However they are worded, all statements below give machine-learned estimates of the named method's results, not calculations or measurements. Some random noise has been added.

With ML-r2SCAN, the interface segregation energy (lowest-energy interface site minus semiconductor bulk site) for the Al-on-Si substitution at the boundary between Si(111) and a film of Pt2Ge (remark: an idealized interface) is -1.73 eV.
The short answer is that the ML-r2SCAN interfacial segregation energy for the Tl/Ge(110) interface with Se on the Ge sublattice (remark: an idealized interface) is about -2.25 eV.
According to ML-r2SCAN, the interfacial dopant segregation energy for the Be_Ge substitutional defect at the buried interface of Ca5Ge3-covered Ge(001) (remark: an idealized interface) equals -1.3 eV.
Using ML-r2SCAN, we find that the segregation energy (best interface site versus semiconductor bulk, negative values favour pile-up) for the ScGe/Ge(111) heterointerface hosting substitutional C on the Ge site (remark: an idealized interface) is -0.67 eV.
For the segregation energy (negative when the best interface site is more stable than a site inside the semiconductor) for the Ga-on-Si substitution at the boundary between Si(001) and a film of HfH2 (remark: an idealized interface), the ML-r2SCAN value is -1.2 eV.
For the bulk-to-interface segregation energy for H at an interstitial site at an interface site in the Lu/Si(110) stack (remark: an idealized interface), the ML-r2SCAN value is -1.8 eV.
Result for the Cr_i defect at the interface of Si(111) with an overlayer of Ir (remark: an idealized interface), ML-r2SCAN level, segregation energy (energy change on moving the dopant from inside the semiconductor to its most stable interface site): -1.34 eV.
Using ML-r2SCAN, we find that the segregation energy for an interstitial Pd atom at an interface site in the WC/Si(001) stack (remark: an idealized interface) is -1.31 eV.
For a single F interstitial located at the Si(110)/Pt7Cu boundary (remark: an idealized interface), the energy of segregation (dopant at the optimal interface site minus dopant in the semiconductor) expected from ML-r2SCAN is about -0.6 eV.
